Properties predicted by machine learning for materials that may not exist.

Q: What does ML-r2SCAN+rVV10 give for Cu3Au (111) on Ta-terminated Ta2N (10−11) (remark: this method failed a lab check)?
A: The wetting angle is 0 degrees.

Task: estimate the ML-r2SCAN+rVV10 result for V (110) on VN (001) (remark: this method failed a lab check).
Answer: wetting angle 76 degrees